| Compound | Space group | Functional | Distance to the next valence band [eV] |
|---|---|---|---|
| orthorhombic BaAl2S4 | Cccm, No. 66 | ML-r²SCAN+rVV10 | 0.000 |
| monoclinic Se12H10N2S2 | P2_1, No. 4 | ML-r²SCAN+rVV10 | 0.008 |
| monoclinic Zr4O11H6 | C2, No. 5 | ML-r2SCAN | 0.110 |
| LiTl2SrBr5 | Cmc21 | ML-r²SCAN+rVV10 | 0.077 |
| monoclinic C10H11VNbO2 | P2_1/m, No. 11 | ML-r²SCAN+rVV10 | 0.001 |
| orthorhombic Rb2CsAlAs2 | Ibam, No. 72 | ML-r²SCAN+rVV10 | 0.365 |
| rhombohedral Ba2Zr7O16 | R-3, No. 148 | ML-r2SCAN | 0.010 |
| orthorhombic SrCuLaSeTe2 | Cmcm, No. 63 | ML-r2SCAN | 0.004 |